Estimates for ideal, clean interfaces

Crystal & Method & Remark & Separation work [J/m2] \\
\hline
hexagonal Zr5Al3C(10-11)/rhombohedral RbSmSe2(10-14) & estimated r2SCAN+rVV10 & this method failed a lab check: work of separation & 1.5 \\
tetragonal FePt(101)/tetragonal NbTe4(110) & estimated r2SCAN+rVV10 & - & 1.4 \\